Estimates, from a fitted model

Columns: ML-estimated fundamental gap [electron volts]; ML-estimated enthalpy of formation [eV per atom]; ML-estimated bulk modulus [GPa]; ML-estimated polycrystalline shear modulus [GPa]
Sn2As2Te2S3: 1.1 -0.28 34.6 17.6
Ca0.1Sr0.9Be2N2: 2.9 -1.19 108 66
KAlS2 (C2/c): 4.4 -1.56 25.1 11.8
FeSb2NO5: 2.2 -1.26 61 31.4
Ni0.1Ca0.9Cr2O4: 2.7 -2.64 183 100
Bi2Mo0.89W0.11O6: 2.6 -1.68 54 41.2
Cd0.6Mg0.4Se (P6_3mc): 2.6 -1.01 51 15.3
Zn2Se2Pb: 1.3 -0.59 44.5 18.7
KTa3Te1.94Mo0.06O12: 3.9 -2.38 77 43.6
La3WO7: 2.1 -3.34 113 55
CeHo3S5.1Te0.9: 1.5 -2.26 68 32.3
AgGa2SbTe2: 0.74 -0.28 46.6 21.1
ZnAl0.8Ga1.2O4: 5.3 -2.55 197 92
Sb2.74As0.26S2 (C2/m): 1.0 -0.21 36.0 19.1
SrHgGe0.2Si0.8Se4: 2.5 -0.97 37.9 17.7
platinum dibromide (PtBr2): 1.9 -0.32 18.6 8.7
Se0.92S0.08VAgO6: 2.2 -1.28 54 21.0
Tl1.94Rb0.06Hg3Se4: 1.6 -0.30 24.3 11.0
ZnO0.97F0.03: 3.3 -1.83 138 42.4
Al0.78In0.22N: 4.1 -1.26 183 106
Bi2Se0.04S1.96IBr (Pnma): 1.6 -0.49 24.9 12.6
SrSmCuO3: 3.1 -2.75 97 40.3
Si0.93Sn0.07: 0.9 -0.01 89 57
SmInO2.97S0.03: 4.1 -2.85 167 65
LiEuSbSe4: 1.0 -1.09 37.3 14.7
NiS1.96Se0.04: 0.45 -0.42 89 56
Gd(NaS)3: 3.4 -1.70 38.8 21.5
Rb0.6Mn2.4BP2: 1.0 -0.51 60 42.6
GdCuTeO: 2.2 -1.97 77 31.3
F2: 6.1 -0.22 4.01 3.52
Rb5Nb2S4Br9: 2.1 -1.45 13.8 7.1
MgTi4BH9O6: 1.6 -1.61 92 49.6